These calculated values have been blurred a little, so none is exact.

With the approximate r²SCAN+rVV10 functional, the work of separation per unit area for Zr5Te4(110) grown on ZrGe2(001) works out to about 1.77 J/m².
For a crystalline Hf3W gate on amorphous HfO2, interfacial oxygen 2 nm⁻² (remark: a learned potential made the glass), we find the approximate r²SCAN unrelaxed W_sep to be 3.7 J/m².
Modelling a Σ7 (123) boundary in copper with oxygen occupying interstitial position 2 with approximate r²SCAN, one finds that the ΔE_seg per defect is about -0.94 eV.
The approximate PBE0 functional places the trap level Et − Ev (0/-) for the Y_Al–Hf_Al pair in alpha-Al2O3 (No. 167) at 7.8 eV.
We report the approximate HSE06 binding energy of the complex for neutral defects (energy released on pairing) for Al on Zn's site next to N on O's site in InGaZnO4 (P2/m, an ordered alloy) as about 2.2 eV.
Entry for N migration by the interstitial mechanism in WSe2 (P63/mmc, bulk 2H, charge -1): approximate r²SCAN upper bound on the 3D migration barrier = 3.5 eV.
Method: approximate r²SCAN; property: lowest energy found at a separation of 2.52 Å relative to the nearest-neighbor pair (charge state 0); structure: the Si_C–Ge_C pair in cubic diamond (C); value: -2.9 eV.
For reference, the approximate r²SCAN ΔE_seg per defect for a Σ3(112) grain boundary in W with C in hole 1, in a 2-fold cell is about -1.3 eV.
Density functional theory with approximate HSE06 puts the energy change on moving the impurity from the main interface site to the In site in the bulk of InP for a substitutional Zn impurity (Al or In site) at the In0.5Al0.5As/InP(001) interface (at a coverage of 1.43 × 10¹⁴ atoms cm⁻²) at 0.07 eV.
Modelling Cu as an interstitial at the interface of In0.5Ga0.5P on GaAs(001) (0.78×10¹⁴ per cm²) with approximate r²SCAN, one finds that the dopant energy at the interface relative to that in bulk In0.5Ga0.5P is 0.0 eV.
